{"compound": "PdLa₂Sb₂", "space_group": "P6₃mc, no. 186", "method": "ML-r²SCAN+rVV10", "permittivity at 633 nm (ε1)": 5.8}
{"compound": "YCo2BPd4Ru3", "space_group": "Pnma", "method": "ML-r2SCAN", "cohesive energy [eV/atom]": 5.16}